A fitted model's guesses for materials that may not exist (not calculations).

compound & space group & case & theory & remark & result \\
\hline
Cs2Rb4Ag6Br9Cl3 & C2/m & - & ML-r²SCAN+rVV10 & - & conduction-band effective mass 0.4 m0 \\
a-Ti$_{0.7}$Ba$_{0.3}$O$_{1.22}$N$_{0.52}$ in contact with InAs & - & - & ML-r²SCAN with hybrid band edges & a learned potential made the glass; this method failed a lab check & conduction band discontinuity (insulator relative to the semiconductor) 2.3 eV \\
Pt$_3$Sn(111) bonded to ScPO$_4$(100) (zircon structure) & - & - & ML-r²SCAN+rVV10 with HSE06 band edges & - & n-type SBH 2.6 eV \\
InP/In0.9375Al0.0625As0.75P0.25 on InP(001) & - & - & ML-HSE06+SOC & this method failed a lab check & valence band discontinuity ΔE$_v$ (positive if higher in the first layer) -0.4 eV \\
amorphous S21Se79 & - & - & an ML model of a learned potential & - & dens. 3.7 g/cm³ \\
In$_2$Pt (001) & I4/m, no. 87 & - & ML-r2SCAN & - & work function Φ 4.1 eV \\
In$_{0.3125}$Ga$_{0.6875}$As$_{0.375}$Sb$_{0.625}$/AlP$_{0.375}$Sb$_{0.625}$ heterostructure, (001) orientation, at the in-plane lattice constant of InAs & - & - & ML-HSE06+SOC & this method failed a lab check & conduction band discontinuity ΔE$_c$ (positive if higher in the second layer) 0.4 eV \\
MoO(P$_2$O$_7$) & C2/m, no. 12 & (001)-oriented surface & ML-r²SCAN+rVV10 & - & IP 8.5 eV \\